Estimated by a model fitted to DFT

P42/mnm IrO2(110) on P42/mnm RuIn3(001) was studied in estimated r2SCAN+rVV10 (remark: this method failed a lab check: work of separation), where its work of separation (WoS) equals 2.08 J m-2.
L12 VRh3(111) on a cubic PtSn2(110) substrate was studied in estimated r2SCAN+rVV10, where its work of separation (WoS) equals 2.93 J m-2.
Within estimated r2SCAN+rVV10, cubic LaRu2(110) on a hexagonal LiPd(10-10) substrate is found to have a work of separation (WoS) of 3.12 J m-2.
cubic TiN(100) on a trigonal Ta2C(01-11) substrate was studied in estimated r2SCAN+rVV10, where its work of separation (WoS) equals 2.78 J m-2.
Within estimated r2SCAN+rVV10, bcc Cs(110) on a tetragonal NbAs(101) substrate is found to have a work of separation (WoS) of 1.25 J m-2.
413 MAX phase AlTi4N3(0001) on a L12 NbRh3(110) substrate was studied in estimated r2SCAN+rVV10, where its work of separation (WoS) equals 5.26 J m-2.
Within estimated r2SCAN+rVV10, orthorhombic GdAlO3(100) on a rhombohedral CdCN2(01-12) substrate is found to have a work of separation (WoS) of 1.23 J m-2.
Within estimated r2SCAN+rVV10, Pbcn CaNb2O6(100) on Fm-3m Rb2Te(111) is found to have a work of separation (WoS) of 1.02 J m-2.
Within estimated r2SCAN+rVV10, cubic Nb3Al2C(100) on a hexagonal Be(10-10) substrate is found to have a work of separation (WoS) of 3.54 J m-2.
P63/mmc Ta2GaC(0001) on Pm-3m ZrRh3(110) was studied in estimated r2SCAN+rVV10, where its work of separation (WoS) equals 5.74 J m-2.
C2/m Hf2Te(001) on P63/mmc Re(0001) was studied in estimated r2SCAN+rVV10, where its work of separation (WoS) equals 2.45 J m-2.
Within estimated r2SCAN+rVV10, Pm-3m SrZrO3(110) on I4mm BaSrTi2O6(100) [perovskite (110)] is found to have a work of separation (WoS) of 2.9 J m-2.
Within estimated r2SCAN+rVV10, tetragonal CoSn2(110) on a cubic C(111) substrate (remark: this method failed a lab check: work of separation) is found to have a work of separation (WoS) of 3.12 J m-2.
Within estimated r2SCAN+rVV10, R-3m BaNiF6(11-20) on Immm K2PtS2(011) is found to have a work of separation (WoS) of 1.01 J m-2.
F-43m SiC(110) on Pnma LaYO3(100) was studied in estimated r2SCAN+rVV10, where its work of separation (WoS) equals 2.5 J m-2.
Within estimated r2SCAN+rVV10, rock-salt TbTe(100) on a β-Mo2N(101) substrate is found to have a work of separation (WoS) of 2.54 J m-2.
P63/mmc TiSe(10-10) on P2/c InNbO4(11-1) was studied in estimated r2SCAN+rVV10 (remark: this method failed a lab check: work of separation), where its work of separation (WoS) equals 1.51 J m-2.
I4/mmm TiH2(101) on Pm-3m TiRu(110) was studied in estimated r2SCAN+rVV10, where its work of separation (WoS) equals 3.32 J m-2.
Within estimated r2SCAN+rVV10, fcc Th(100) on a cubic GaAs(100) substrate (remark: this method failed a lab check: work of separation) is found to have a work of separation (WoS) of 2.92 J m-2.
Within estimated r2SCAN+rVV10, fcc Cu(111) on a rhombohedral B13C2(01-12) substrate is found to have a work of separation (WoS) of 3.47 J m-2.
Pm-3m SrMnO3(100) on I-4 ZnAl2Se4(100) was studied in estimated r2SCAN+rVV10, where its work of separation (WoS) equals 0.68 J m-2.
Within estimated r2SCAN+rVV10, the AgMg(110)/Ta2C(01−11) interface (remark: this method has passed no lab check, and failed one on pairs that react) is found to have an interfacial cleavage energy of 2.33 J m-2.
fcc Cu(110) on an orthorhombic GeAsSe(001) substrate was studied in estimated r2SCAN+rVV10 (remark: this method failed a lab check: work of separation), where its work of separation (WoS) equals 1.07 J m-2.
P42/mnm V8N(100) on I-4 Ni3P(100) was studied in estimated r2SCAN+rVV10, where its work of separation (WoS) equals 5.21 J m-2.